* SrZnSi2As4 (I-4), As vacancy: ML-r2SCAN with HSE06 band edges (remark: further charges may be stable) (0/1-) defect level above the top of the valence band 0.42 eV